A fitted model's guesses for real and hypothetical materials (not first-principles results):

With ML-r2SCAN shifted to the HSE06 gap, we obtain for ErNbO4 [C2/c] a long-wavelength refractive index of 2.11.
With ML-r²SCAN, we obtain for Ca24Zn2CuSn4Pd2 [Imm2, orthorhombic] a second-order elastic constant C66 of 20.6 GPa.
Calculations on MnNi4Sn intermetallic [C2/m, monoclinic] with ML-r²SCAN yield a minimum plasma frequency of 2.94 eV.
With ML-r²SCAN, we obtain for Ba3Ga3Pb8 [Immm] a shear wave velocity of 1.25 km s⁻¹.
With ML-r2SCAN+rVV10, we obtain for the DySI (013) surface [Pmmn, orthorhombic] (from the bulk band edges) (remark: 4f levels left out) an EA of 3.73 eV.
With ML-r2SCAN+rVV10, we obtain for CaSb2F12 [C2, monoclinic] a slope of E_g versus pressure of -44 meV/GPa.
With ML-r2SCAN+rVV10, we obtain for Ca8As3PS2 [P-1, triclinic] a second-order elastic constant C11 of 88 GPa.
With ML-r²SCAN, we obtain for Hf2GaN (hafnium gallium nitride) [R3m, rhombohedral] an estimated band gap in the presence of spin-orbit coupling of 0.00 eV.
With ML-r2SCAN+rVV10, we obtain for Mg6PtAu5 [C2/m] a longitudinal sound velocity of 3.65 km s⁻¹.
With ML-r²SCAN, we obtain for Ca2RhMnN (calcium rhodium manganese nitride) [P4/mmm, tetragonal] a Fermi-level density of states of 0.328 per eV per atom.
With ML-r²SCAN, we obtain for GdSc4Si2Ni3Pt [I4/mmm] an absorption cross section per unit volume of a small sphere in water from 400 to 700 nm of 16.0 μm²/μm³.
With ML-r2SCAN+rVV10 with HSE06 band edges, we obtain for the potassium iodide (100) [Fm-3m]/silicon (110) [Fd-3m] heterointerface a ΔE_c (KI relative to Si) of 1.51 eV.
With ML-r2SCAN shifted to the HSE06 gap, we obtain for Na6Zn3P2O11 [Pm, monoclinic] a direct absorption edge (α = 10 μm⁻¹) of 6.37 eV.
With ML-r2SCAN with HSE06 band edges, we obtain for a Cl atom occupying an O lattice site in SrCa2O3 (strontium calcium oxide) [P-3m1, trigonal] (under the most favorable growth conditions for the defect) (remark: further charges may be stable) a formation energy E_f of the defect with charge +1 for a Fermi level at the top of the valence band of -2.21 eV.
Calculations on the H2RuO6 (10-10) surface [P63mc, hexagonal] with ML-r²SCAN yield a mean tensile surface stress (τ_11 + τ_22)/2 of 0.00 N/m.
Calculations on Mg11Ni2Mn7Ge10O40 [R-3m, rhombohedral] with ML-r2SCAN+U yield an estimated E_g (direct) of 1.89 eV.